- aluminum lanthanum boron silicon oxide glass (La/(Al+La+B+Si) = 0.28, B/(Al+La+B+Si) = 0.21, Si/(Al+La+B+Si) = 0.16): ML-r2SCAN with HSE06's shift (remark: a learned potential made the glass; this method failed a lab check) estimated optical gap E_opt from Tauc extrapolation 6.37 eV
- Hg0.0625Cd0.125Mg0.8125S0.3125Te0.6875–CdxMg1−xTe (x = 0.3125) heterointerface (substrate: Hg0.3125Cd0.6875Te(001)): ML-HSE06 + SOC (remark: this method failed a lab check) valence band discontinuity ΔE_v (positive if higher in Hg0.0625Cd0.125Mg0.8125S0.3125Te0.6875) -0.05 eV
- PbSn0.5Ti0.5O3/Sr0.5Pb0.5SnO3 on BaSn0.5Ge0.5O3(001): an ML model of a dielectric-dependent hybrid + SOC (remark: this method failed a lab check) conduction band discontinuity ΔE_c (positive if higher in Sr0.5Pb0.5SnO3) -0.16 eV
- CdO32Si8Zn15 (space group No. 1): ML-HSE06 estimated bandgap 4.40 eV